melt-quenched amorphous GeSiSe (atomic ratio Ge:Si:Se = 9:48:43) was studied in ML-r2SCAN (remark: a learned potential made the glass), where its static dielectric constant equals 9.5.

Co6PtSi12 (Cm) was studied in ML-r2SCAN, where its bulk modulus equals 193 GPa.

Sb₃Ag deposited on amorphous ZrO₂ was studied in ML-r2SCAN (remark: a learned potential made the glass; this method failed a lab check), where its effective work function equals 4.57 eV.

Within ML-r2SCAN, Cr₂W₈N₁₁ (Cmmm) is found to have an energy of formation of -0.48 eV/atom.

Within ML-HSE06, YSe2 (P-1) is found to have an estimated band gap of 1.54 eV.

BaLa deposited on amorphous SiO₂ was studied in ML-r2SCAN (remark: a learned potential made the glass; this method failed a lab check), where its effective work function equals 2.83 eV.

K₂BeZn₂Se₄ (R3) was studied in ML-r2SCAN+rVV10, where its static permittivity equals 9.0.

Cu2MgO4 (I41/amd) was studied in ML-r2SCAN+U, where its hole mass equals 3.4 m_e.

the interface between YZn and GaAs(110) was studied in ML-r2SCAN, where its interface energy equals -1.31 J/m².

Within ML-r2SCAN+rVV10, the (102) La₃ZrSc₁₀Pt₉Au₂ surface (I4/mmm) is found to have a surface energy of 1.51 J/m2.

Li2CoGeS4 (Pc) was studied in ML-r2SCAN, where its shear modulus equals 21.8 GPa.

Within ML-HSE06 + SOC, the InAlAs (In content 75%)/MgSSe (Se content 56.25%) heterojunction grown on InP(001) (remark: this method failed a lab check) is found to have a hole barrier from the first layer into the second of 1.94 eV.

the (111) CHN₅O₃ surface (Cc) (from the bulk band edges) was studied in ML-r2SCAN+rVV10, where its ionization energy equals 7.68 eV.

the interface between YNi and Ge(110) was studied in ML-r2SCAN with HSE06 band edges (remark: this method failed a lab check), where its electron barrier equals 0.55 eV.

A Ne interstitial defect in PbAu₂O₅ (P1̄) was studied in an ML model of the study of a defect (r2SCAN, against HSE06's band edges) (remark: further charges may be stable), where its defect's formation energy in mid-gap, under the growth that favours it equals 1.06 eV.

A K vacancy in KGeBS₄ (I4̄) was studied in ML-HSE06 (remark: further charges may be stable), where its transition level above valence band (0/-1) equals 0.52 eV.

Within ML-r2SCAN, Ti₃Si₄ (I4/m) is found to have an estimated band gap of 0.00 eV.

A neutral Sc vacancy in AlSc3P2 (P63/mmc) (Sc-rich) was studied in ML-r2SCAN, where its defect formation energy equals 3.18 eV.

GaAl₂Sb₃ (P3m1) was studied in ML-HSE06, where its estimated band gap equals 1.22 eV.

Within ML-HSE06, La₈H₂₀I₄N₂O₂Pb (C2/c) is found to have an estimated band gap of 3.02 eV.

Within ML-HSEsol, K₂HgGeSe₄ (I4̄2m) (remark: without LO-TO splitting) is found to have a top optical phonon of 287 cm-1.

Fd-3m LaRu2(100) on P41212 TeO2(101) was studied in ML-r2SCAN+rVV10 with HSE06 band edges (remark: this method failed a lab check), where its electron barrier equals 1.30 eV.

Within ML-r2SCAN, a (112̄) slab of CaAlO(AsO₄) (C2/c) (from the bulk band edges) is found to have an ionization energy of 7.68 eV.

ZrMn3Co3Ga6 (P-1) was studied in ML-r2SCAN, where its shear modulus equals 67 GPa.

Within ML-r2SCAN+rVV10 with HSE06 band edges, tetragonal CuAlS₂(110) with a wolframite InNbO₄(110) overlayer is found to have a valence offset (film less substrate) of -2.71 eV.

Within ML-r2SCAN, the (001) KCu₂PbIO₂ surface (P4₂/nnm) is found to have a surface energy of 0.19 J/m2.

Within ML-r2SCAN with HSE06's shift, amorphous Co41C33Ge26 oxide (remark: a learned potential made the glass; this method failed a lab check) is found to have an estimated Tauc gap of 4.62 eV.

tetragonal Rb₂CaH₄(001)/γ-Bi₂MoO₆(110), lattice match 2 was studied in ML-r2SCAN+rVV10 (remark: this method failed a lab check), where its work of separation equals 0.53 J/m².

Within ML-r2SCAN with HSE06 band edges, Ta3B4 on 6H-SiC(0001) (remark: this method failed a lab check) is found to have an electron barrier of 0.69 eV.

Within ML-r2SCAN, NaSi2As3 (P-3m1) is found to have a shear modulus of 22.9 GPa.

Within ML-r2SCAN+rVV10, amorphous Sb49Si15S29Te7 (remark: a learned potential made the glass) is found to have a formation energy of -0.17 eV/atom.

Within ML-r2SCAN and r2SCAN+rVV10, HfTi2O6 (P1) is found to have a static permittivity of 32.6.